Surrogate-model predictions

Q: What does estimated hybrid DFT (HSE06) give for an interstitial copper atom complexed with titanium replacing silicon in 4H-SiC in P63mc?
A: The binding energy (positive if they attract) (Ti_Si(0) + Cu_i(+1) → Ti_Si–Cu_i(+1)) is 0.6 eV.

Task: estimate the estimated hybrid DFT (HSE06) result for P on Hf's site next to interstitial H in HfO2 in Pca21.
Answer: binding energy (positive if they attract) (P_Hf(-1) + H_i(-1) → P_Hf–H_i(-2)) 1.12 eV